ML estimates for known or invented materials

With ML-DFT (r2SCAN), we obtain for Sc$_{6}$Sb$_{4}$O$_{12}$Te$_{3}$ [Fd$\bar{3}$m] (absolute temperature 300 K) a lattice thermal conductivity of 2.87 W/(m K).

With ML-DFT (r2SCAN), we obtain for CuCaO$_{2}$ [P4/mmm] (absolute temperature 300 K) a lattice thermal conductivity of 10.6 W/(m K).

With ML-DFT (r2SCAN), we obtain for HoVO4 [I41/a] (at 300 K) a lattice thermal conductivity of 7.1 W/(m K).

With ML-r²SCAN+U, we obtain for Ir$_{2}$AlSr$_{6}$O$_{12}$ [C2/m] (absolute temperature 300 K) a lattice thermal conductivity of 3.8 W/(m K).

With ML-DFT (r2SCAN), we obtain for W$_{3}$Sc$_{2}$Ba$_{6}$S$_{18}$ [R$\bar{3}$m] (absolute temperature 300 K) a lattice thermal conductivity of 1.03 W/(m K).

With ML-DFT (r2SCAN), we obtain for RuBaTeO$_{6}$ [P312] (absolute temperature 300 K) a lattice thermal conductivity of 5.0 W/(m K).

With ML-DFT (r2SCAN), we obtain for SnAlCrO6 [P42nm] (at 300 K) a lattice thermal conductivity of 10.1 W/(m K).

With ML-DFT (r2SCAN), we obtain for NbSbIr$_{2}$O$_{8}$ [C222$_{1}$] (absolute temperature 300 K) a lattice thermal conductivity of 8.4 W/(m K).

With ML-DFT (r2SCAN), we obtain for C$_{12}$H$_{23}$Al$_{2}$NO [P$\bar{1}$] (absolute temperature 300 K) a lattice thermal conductivity of 1.94 W/(m K).

Calculations on indium(III) fluoride (InF$_{3}$) [Pnma] (absolute temperature 300 K) with ML-DFT (r2SCAN) yield a lattice thermal conductivity of 3.29 W/(m K).

Calculations on monoclinic Na8ScSb7Se16 [P21/m, no. 11] (at 300 K) with ML-r²SCAN+rVV10 yield a lattice thermal conductivity of 0.79 W/(m K).

With ML-DFT (r2SCAN), we obtain for SrKH$_{3}$ [Aea2] (absolute temperature 300 K) a lattice thermal conductivity of 3.9 W/(m K).

Calculations on HfBa$_{2}$S$_{4}$ [P2$_{1}$/m] (absolute temperature 300 K) with ML-DFT (r2SCAN) yield a lattice thermal conductivity of 0.86 W/(m K).

Calculations on sodium hexathiohypodiphosphate (Na$_{4}$P$_{2}$S$_{6}$) [C2/m] (absolute temperature 300 K) with ML-DFT (r2SCAN) yield a lattice thermal conductivity of 1.36 W/(m K).

Calculations on InSi$_{2}$PbS$_{6}$ [P2/m] (absolute temperature 300 K) with ML-r²SCAN+rVV10 yield a lattice thermal conductivity of 0.93 W/(m K).

With ML-DFT (r2SCAN), we obtain for Cd5Al2S8 [P2] (at 300 K) a lattice thermal conductivity of 3.61 W/(m K).

Calculations on NiSe$_{2}$O$_{4}$ [Pmmn] (absolute temperature 300 K) with ML-r²SCAN+U yield a lattice thermal conductivity of 4.7 W/(m K).

With ML-r²SCAN+U, we obtain for RhAsO$_{4}$ [Pnma] (absolute temperature 300 K) a lattice thermal conductivity of 16.7 W/(m K).

Calculations on InV$_{2}$AlY$_{2}$Li$_{2}$N$_{8}$ [Cc] (absolute temperature 300 K) with ML-DFT (r2SCAN) yield a lattice thermal conductivity of 5.6 W/(m K).

With ML-DFT (r2SCAN), we obtain for Cu$_{2}$Zr$_{3}$GeSe$_{2}$S$_{7}$ [P$\bar{1}$] (absolute temperature 300 K) a lattice thermal conductivity of 2.42 W/(m K).

With ML-DFT (r2SCAN), we obtain for Ir$_{4}$InAgS$_{8}$ [F$\bar{4}$3m] (absolute temperature 300 K) a lattice thermal conductivity of 8.8 W/(m K).

With ML-r²SCAN+rVV10, we obtain for CdSb$_{2}$F$_{12}$ [P$\bar{1}$] (absolute temperature 300 K) a lattice thermal conductivity of 0.99 W/(m K).

With ML-DFT (r2SCAN), we obtain for nickel pyrovanadate (Ni$_{2}$V$_{2}$O$_{7}$) [P$\bar{1}$] (absolute temperature 300 K) a lattice thermal conductivity of 4.8 W/(m K).

Calculations on GeCO$_{4}$ [P$\bar{4}$b2] (absolute temperature 300 K) with ML-DFT (r2SCAN) yield a lattice thermal conductivity of 9.5 W/(m K).

Calculations on SrCuSe$_{2}$O$_{8}$ [P$\bar{1}$] (absolute temperature 300 K) with ML-DFT (r2SCAN) yield a lattice thermal conductivity of 1.53 W/(m K).

With ML-DFT (r2SCAN), we obtain for SAsP [C2] (absolute temperature 300 K) a lattice thermal conductivity of 5.2 W/(m K).

Calculations on ScTaO4 [I41md] (at 300 K) with ML-DFT (r2SCAN) yield a lattice thermal conductivity of 9.2 W/(m K).

Calculations on In$_{7}$Al$_{3}$Ca$_{6}$Na$_{6}$Sb$_{16}$ [P6$_{3}$mc] (absolute temperature 300 K) with ML-DFT (r2SCAN) yield a lattice thermal conductivity of 0.71 W/(m K).

With ML-DFT (r2SCAN), we obtain for TiZr$_{2}$N$_{4}$ [R$\bar{3}$m] (absolute temperature 300 K) a lattice thermal conductivity of 4.8 W/(m K).

With ML-r²SCAN+U, we obtain for ZnMn(CO3)2 [P-6m2] (at 300 K) a lattice thermal conductivity of 3.9 W/(m K).

Calculations on InAlLiKSi$_{4}$O$_{12}$ [P2$_{1}$/c] (absolute temperature 300 K) with ML-DFT (r2SCAN) yield a lattice thermal conductivity of 2.80 W/(m K).

With ML-r²SCAN+rVV10, we obtain for Al$_{2}$MgTeS$_{3}$ [P1] (absolute temperature 300 K) a lattice thermal conductivity of 8.0 W/(m K).